Estimates, from a fitted model

For each compound: ML-estimated band gap [eV]; ML-estimated zero-frequency dielectric constant; ML-estimated atomic volume [Å³]; ML-estimated ΔH_f [eV/atom]
LaSH: 2.41 17 18.64 -1.8
K0.02Rb0.98Br [Fm-3m]: 7.03 4.7 40.8 -2.0
Dy3LuSe6: 1.45 17 25.5 -2.1
Bi2B(PO4)3: 4.48 17 12.63 -2.2
NiNb2V2Cl11: 1.33 6.1 22.1 -1.4
Li0.5GePb1.4Ba0.35S4: 2.09 31 24.6 -0.80
K0.3Rb0.7Ag5P2S8: 2.55 10 22.4 -0.45
Dy2Si3Ge2O13: 6.10 10 11.54 -3.0